Estimates for ideal, clean interfaces

With ML-r2SCAN+rVV10, we obtain for a film of bcc V (110) on hexagonal WC (10-11) an ideal work of separation (W_sep) of 5.41 J/m². Calculations on Ag (111) bonded to MoSi-terminated Mo3Si (001) with ML-r2SCAN+rVV10 (remark: this method has passed no lab check, and failed one on pairs that react) yield a separation work of 2.51 J/m². With ML-r2SCAN+rVV10, we obtain for a film of tetragonal LaCuOSe (102) on tetragonal SrHCl (001) an ideal work of separation (W_sep) of 0.61 J/m². With ML-r2SCAN+rVV10, we obtain for a film of orthorhombic Pt2Ge3 (100) on orthorhombic W2C (101) an ideal work of separation (W_sep) of 4.1 J/m². With ML-r2SCAN+rVV10, we obtain for a film of orthorhombic CoB (210) on perovskite LaRhO3 (001) (remark: this method failed a lab check: work of separation) an ideal work of separation (W_sep) of 2.36 J/m². Calculations on Pm-3m Sr3SnO(100) on Fm-3m Pt(110) with ML-r2SCAN+rVV10 yield an ideal work of separation (W_sep) of 3.43 J/m². Calculations on a film of hexagonal Sc2O2S (0001) on orthorhombic RuSb2 (010) with ML-r2SCAN+rVV10 yield an ideal work of separation (W_sep) of 0.35 J/m². Calculations on a film of C15 YNi2 (110) on cubic ScB12 (110) with ML-r2SCAN+rVV10 yield an ideal work of separation (W_sep) of 4.73 J/m². With ML-r2SCAN+rVV10, we obtain for Y (0001) bonded to HfSiO4 (101) (remark: this method failed a lab check: a work of adhesion's change between two substrates) a separation work of 1.98 J/m². With ML-r2SCAN+rVV10, we obtain for Fm-3m TaC(100) on P21/m V2O5(001) (remark: this method failed a lab check: work of separation) an ideal work of separation (W_sep) of 1.4 J/m². Calculations on a film of orthorhombic Cr3C2 (001) on orthorhombic CoGe2 (111) with ML-r2SCAN+rVV10 yield an ideal work of separation (W_sep) of 3.69 J/m². With ML-r2SCAN+rVV10, we obtain for P63/mmc Ti2GaN(0001) on R-3m NaRhO2(0001) (remark: this method failed a lab check: work of separation) an ideal work of separation (W_sep) of 1.04 J/m². Calculations on a film of cubic Nb3Al2C (100) on NaTl-type LiGa (100) with ML-r2SCAN+rVV10 yield an ideal work of separation (W_sep) of 2.89 J/m². With ML-r2SCAN+rVV10, we obtain for P63/mmc Mo2GaC(0001) on Pbcn Mo2C(010) an ideal work of separation (W_sep) of 5.18 J/m². Calculations on a film of hexagonal ScB2 (11-20) on tetragonal Mo2B (001) with ML-r2SCAN+rVV10 yield an ideal work of separation (W_sep) of 4.5 J/m². With ML-r2SCAN+rVV10, we obtain for CoAl (110) bonded to LaScO3 (001) (remark: this method failed a lab check: a work of adhesion's change between two substrates) a separation work of 1.56 J/m². With ML-r2SCAN+rVV10, we obtain for a film of hexagonal Ho (0001) on orthorhombic Ru4Si3 (001) an ideal work of separation (W_sep) of 4 J/m². With ML-r2SCAN+rVV10, we obtain for a film of tetragonal CuBSe2 (101) on rhombohedral RbTbSe2 (10-14) an ideal work of separation (W_sep) of 0.65 J/m². Calculations on a film of chalcopyrite AgGaTe2 (101) on tetragonal Ca4Sb2O (001) with ML-r2SCAN+rVV10 yield an ideal work of separation (W_sep) of 0.52 J/m². With ML-r2SCAN+rVV10, we obtain for a film of rock-salt PaN (100) on monoclinic NbSe3 (001) an ideal work of separation (W_sep) of 2.27 J/m². With ML-r2SCAN+rVV10, we obtain for a film of hexagonal Ru (0001) on tetragonal PdHg (110) an ideal work of separation (W_sep) of 2.99 J/m². With ML-r2SCAN+rVV10, we obtain for a film of trigonal HfTe2 (0001) on hcp Os (0001) an ideal work of separation (W_sep) of 1.28 J/m². Calculations on Fm-3m ZrC(100) on Fd-3m Si(111) with ML-r2SCAN+rVV10 (remark: this method failed a lab check: work of separation) yield an ideal work of separation (W_sep) of 2.85 J/m². With ML-r2SCAN+rVV10, we obtain for a film of tetragonal Hf5Te4 (110) on B2 YAg (110) an ideal work of separation (W_sep) of 1.55 J/m². With ML-r2SCAN+rVV10, we obtain for a film of fcc Cu (100) on hexagonal AgCoO2 (0001) (remark: this method failed a lab check: work of separation) an ideal work of separation (W_sep) of 2.54 J/m². Calculations on a film of tetragonal SnO2 (100) on cubic LaN (100) with ML-r2SCAN+rVV10 yield an ideal work of separation (W_sep) of 1.38 J/m². With ML-r2SCAN+rVV10, we obtain for R-3m LiPb(11-20) on Fm-3m Ag(111) an ideal work of separation (W_sep) of 1.33 J/m². With ML-r2SCAN+rVV10, we obtain for a film of orthorhombic Ru5Si3 (010) on bcc Li (110) an ideal work of separation (W_sep) of 2.57 J/m². Calculations on I4/mcm Ni2B(101) on P-3m1 NiTe2(0001) with ML-r2SCAN+rVV10 yield an ideal work of separation (W_sep) of 1.97 J/m². Calculations on TiN (001) bonded to NbB (111) with ML-r2SCAN+rVV10 (remark: this method has passed no lab check, and failed one on pairs that react) yield a separation work of 2.48 J/m². With ML-r2SCAN+rVV10, we obtain for Fm-3m CoSi2(110) on P42/nmc ZrO2(001) (remark: this method failed a lab check: work of separation) an ideal work of separation (W_sep) of 1.46 J/m². Calculations on R-3c LaCuO3(10-14) on Ia-3 Pr2O3(110) with ML-r2SCAN+rVV10 (remark: this method failed a lab check: work of separation) yield an ideal work of separation (W_sep) of 2.58 J/m².